Within ML-r2SCAN, monoclinic ordered Rb0.5Na1.5Se in C2/m, monoclinic is found to have a B_0 of 20 GPa.

trigonal BiPt2Hf2KSb2 in P3m1, trigonal was studied in ML-r2SCAN (remark: without LO-TO splitting), where its top zone-centre optical mode equals 183 cm^-1.

orthorhombic lead rhodium telluride PbRhTe in Pmn21, orthorhombic was studied in ML-r2SCAN, where its modulus of elasticity in shear equals 38 GPa.

non-crystalline Ge0.15Sb0.46Se0.39 was studied in ML-r2SCAN with HSE06's shift (remark: a learned potential made the glass; this method failed a lab check), where its estimated E_Tauc equals 0.5 eV.

Within ML-r2SCAN, CoV/a-HfO2 (remark: a learned potential made the glass) is found to have a W_sep (unrelaxed) of 2.9 J m-2.

Within ML-r2SCAN, a neutral cobalt vacancy (V_Co) in orthorhombic nickel cobalt germanide NiCoGe in Pnma, orthorhombic (Co-rich) is found to have a formation energy E_f of 0.3 eV.

Within ML-HSE06, non-crystalline Si0.66Ti0.28Y0.06O1.97 (remark: a learned potential made the glass) is found to have an estimated bandgap with tail states of 4.7 eV.

Within ML-r2SCAN, the (201) surface of HoScAl in Pnma is found to have a work function of 3.4 eV.